hexagonal NbAu₂ (101̄0)/hexagonal Tm (101̄0) interface
functional: ML-r2SCAN+rVV10
work function difference (NbAu₂ minus Tm): 0.92 eV

Hf₂Pd₉Zn [No. 123]
functional: ML-r²SCAN
DOS at EF with SOC: 0.436 per eV per atom

Ca₁₂PaTa₇O₃₂ [No. 2], at a temperature of 300 K
functional: ML-r²SCAN
ρc_v: 2.52 MJ/(m³ K)

Ag₂BiO₃ [No. 34]
functional: ML-r²SCAN
max. coupling kt²: 8.54 %

Sr₂MnCrO₆ [No. 225]
functional: ML-r2SCAN+U
μ_0M_s: 0.057 T

Nb₂Mn₃Ru [No. 166]
functional: ML-r²SCAN
volume-normalized absorption cross section of a small nanosphere in water (700–1350 nm): 3.25 μm²/μm³

Ta₂TePbO₉ [No. 13], at a temperature of 300 K
functional: ML-r²SCAN
median lifetime of heat-carrying phonons: 4.9 ps

BaRh3Ge2 [C2]
functional: ML-r²SCAN
lowest free-carrier plasma energy: 1.88 eV